Estimated by a model fitted to DFT

1. P-4m2 Ga2AsP(001) [zincblende (100)] on P4/nmm NdSF(001): surrogate r2SCAN+rVV10 interface separation energy 1 J/m^2
2. anti-ThCr2Si2-type Gd2BiO2 (001) on top of orthorhombic YGe3 (010): surrogate r2SCAN+rVV10 interface separation energy 2.6 J/m^2
3. orthorhombic Y3GaO6 (110) on top of tetragonal BaTiO3 (110): surrogate r2SCAN+rVV10 interface separation energy 1.5 J/m^2
4. cubic HfB12 (100) on top of cubic MgSe (100): surrogate r2SCAN+rVV10 (remark: this method failed a lab check: work of separation) interface separation energy 1 J/m^2